## interface between Au (111) and Fe2P-type Pd2Si (0001)
ML-r2SCAN+rVV10 results
remark: this method failed a lab check
ideal work of separation: 2.43 J m⁻²

## Bi2MgSnO6 (space group P21/c)
ML-r2SCAN results
CBM effective mass: 0.84 m₀

## monolayer phosphorene on a Fe (110) electrode
ML-r2SCAN+rVV10 results
Wad (unrelaxed): 3.87 J m⁻²

## La2Ta3Ge14 (space group I4mm)
ML-r2SCAN results
bulk modulus B0: 105 GPa

## Sr3Pd7B2 (space group R-3m), (10-11) facet
ML-r2SCAN results
E_surf: 1.09 J m⁻²

## Sr3CaSn4O11 (space group Pm)
ML-r2SCAN results
ε∞: 5.00

## Sn6Ge2Te7S (space group R3m)
ML-r2SCAN+rVV10 results
plasma energy: 0.64 eV

## amorphous Si61Er35Ti4 oxynitride with 14% N
ML-r2SCAN results
remark: a learned potential made the glass
estimated band gap Eg including band-tail states: 2.96 eV

## In0.125Al0.5625Ga0.3125N/Mg0.25Zn0.75O interface, pseudomorphic on ZnO(0001)
ML-HSE06 with spin–orbit coupling results
remark: this method failed a lab check
VBO (In0.125Al0.5625Ga0.3125N − Mg0.25Zn0.75O): -0.06 eV

## SmTiO2N (space group Pmn21), Rh on Sm's site, in the growth that favours it most
ML-r2SCAN with HSE06 band edges results
remark: further charges may be stable
ΔHf (EF = E_VBM + Eg/2): 2.98 eV

## CsSc3O5 (space group Cmcm)
ML-r2SCAN results
remark: without LO-TO splitting
ω_max(Γ): 722 cm⁻¹

## Th2P2O9 (space group P-3m1), (0001) facet
ML-r2SCAN results
E_surf: 0.70 J m⁻²

## Mo2InB2 (space group P4/mbm)
ML-r2SCAN results
bulk modulus B0: 225 GPa

## Ta2Nb4V6Si3Pb3C9 (space group I4/mmm)
ML-r2SCAN results
formation energy from the elements: -0.51 eV atom⁻¹

## SnSe (010) [Cmcm] with a tetragonal CdSnP2 (110) overlayer
ML-r2SCAN+rVV10 results
remark: this method failed a lab check
ideal work of separation: 0.47 J m⁻²

## Ag (space group I-43m), isolated Si solute atom
ML-r2SCAN results
enthalpy of solution from the pure element: 0.76 eV

## Ra2HfPt6 (space group P1)
ML-r2SCAN+rVV10 results
shear modulus G: 34.7 GPa

## FeZrMoB glass (atomic ratio Fe:Zr:Mo:B = 42:12:9:37)
ML-r2SCAN results
remark: a learned potential made the glass
formation energy per atom (E_form): -0.13 eV atom⁻¹

## C8H20Cl4MoO2 (space group P2_1/c), (010) facet
ML-RPBE results
energy of hydrogen adsorption with the revised Perdew–Burke–Ernzerhof (RPBE) functional: 0.42 eV

## CuMg2AlSe4 (space group Pm), Mg_Se
ML-HSE06 results
remark: further charges may be stable
acceptor ionization energy (-1/0): 1.50 eV

## Y2RuGa (space group P4/mmm), Ru migration by the vacancy mechanism, path: the easiest
ML-r2SCAN on a learned potential's paths results
migration energy barrier: 2.08 eV

## CaCdS2 (space group C2)
ML-r2SCAN results
effective mass (holes): 1.57 m₀

## interface between Al (001) and Sr-terminated orthorhombic perovskite-type SrHfO3 (010)
ML-r2SCAN+rVV10 with HSE06 band edges results
φBn: 1.44 eV

## monolayer SnSe2 on HfTe2
ML-r2SCAN+rVV10 with HSE06 band edges results
remark: this method failed a lab check
φBn: 0.21 eV

## La6Al9PtRh2 (space group P4mm)
ML-r2SCAN results
formation energy from the elements: -0.71 eV atom⁻¹

## LaNb7O12 (space group P21/c), Br on O's site, in the growth that favours it most
ML-r2SCAN with HSE06 band edges results
remark: further charges may be stable
ΔHf (EF = E_VBM + Eg/2): 1.91 eV

## MgCu3O4 (space group Pmn2_1), (010) facet
ML-r2SCAN+rVV10 results
E_surf: 1.09 J m⁻²

## amorphous Mo59Zr36Y5 oxide
ML-r2SCAN with HSE06's shift results
remark: a learned potential made the glass; this method failed a lab check
estimated optical band gap Eg from the Tauc plot: 4.06 eV

## amorphous In69N31 oxynitride with 23% N
ML-r2SCAN with HSE06's shift results
remark: a learned potential made the glass; this method failed a lab check
estimated optical band gap Eg from the Tauc plot: 2.43 eV

## Fr2RbMoF6 (space group Fm-3m)
ML-HSE06 results
ε∞: 2.33

## CdMo4O8(PO4)2 (space group I-42m), N on O's site
ML-HSE06 results
remark: further charges may be stable
acceptor ionization energy (-1/0): 1.75 eV

## Co4O3(AsO4)2 (space group Cmcm)
ML-r2SCANh results
formation energy from the elements: -1.27 eV atom⁻¹